Estimates from a network trained on simulations for real and hypothetical materials (not simulated directly).

| formula | theory | remark | work of separation [J/m²] |
|---|---|---|---|
| Al₂O₃(100) (β-gallia type) covered by Zn(0001) | ML-r²SCAN+rVV10 | this method failed a lab check | 0.40 |
| B-terminated aluminium diboride-type TiB₂(0001) covered by CoAl(110) | ML-r²SCAN+rVV10 | this method failed a lab check | 4.61 |
| C49-type ZrSi₂(111) covered by TiN(001) | ML-r²SCAN+rVV10 | this method failed a lab check | 1.41 |
| Cu3Au(111) on Hf-ended SrHfO3(010) (orthorhombic perovskite structure) | ML-r²SCAN+rVV10 | this method failed a lab check | 1.14 |
| HfO₂(111) (baddeleyite type) covered by Re(0001) | ML-r²SCAN+rVV10 | this method failed a lab check | 1.56 |
| W(110) on PtSi(011) (MnP structure) | ML-r²SCAN+rVV10 | this method failed a lab check | 3.79 |
| X1 oxyorthosilicate-type La₂SiO₅(1̄01) covered by CoAl(110) | ML-r²SCAN+rVV10 | this method failed a lab check | 1.09 |
| γ-LiAlO2-type LiAlO₂(100) covered by In(101) | ML-r²SCAN+rVV10 | this method failed a lab check | 0.36 |